| Formula | Space group | System | Theory | Result |
|---|---|---|---|---|
| Ti3MoC4 | Pm-3m | (100) surface | ML-r2SCAN meta-GGA | fluorine adsorption energy calculated with the r²SCAN functional -0.80 eV |
| (10-10)-oriented AuMo4N2 surface | No. 194 | - | an ML model of the study of adsorption in HSE06 (starting from r²SCAN's structures) | E_ads of CO (HSE06) -1.98 eV |
| (111)-oriented Cr3Ge surface | No. 221 | - | ML-r2SCAN meta-GGA | hydrogen adsorption energy calculated with the r²SCAN functional -0.89 eV |
| LaGaBiSb | C2221 | (131) surface | ML-RPBE | H adsorption energy (RPBE) -0.14 eV |
| (110)-oriented LaCrFe2 surface | No. 225 | - | ML-r2SCAN meta-GGA | nitrogen adsorption energy calculated with the r²SCAN functional -1.98 eV |
| (001)-oriented Ru3Pd27Bi2Sc9 surface | No. 99 | - | an ML model of the study of adsorption in HSE06 (starting from r²SCAN's structures) | H adsorption energy (HSE06) -0.50 eV |
| Hf6SeN2 | P-31m | (0001) surface | an ML model of the study of adsorption in HSE06 (starting from r²SCAN's structures) | H adsorption energy (HSE06) -1.29 eV |
| CsNi2CoO6 | P-31m | (0001) surface | ML-RPBE | Cl adsorption energy (RPBE) 0.55 eV |
| (10-14)-oriented GdCrB2O6 surface | No. 148 | - | ML-r2SCAN meta-GGA | chlorine adsorption energy calculated with the r²SCAN functional -0.15 eV |
| Ba4Ag2N | I4/mmm | (103) surface | an ML model of the study of adsorption in HSE06 (starting from r²SCAN+rVV10's structures) | H adsorption energy (HSE06) -0.72 eV |
| (116)-oriented Al2GaV surface | No. 139 | - | ML-r2SCAN meta-GGA | r2SCAN-calculated adsorption energy E_ads for CO -1.93 eV |
| La2V3Si4 | P21/c | (001) surface | an ML model of the study of adsorption in HSE06+D4 (starting from r²SCAN's structures) | adsorption energy ΔE_H calculated with HSE06+D4 -1.05 eV |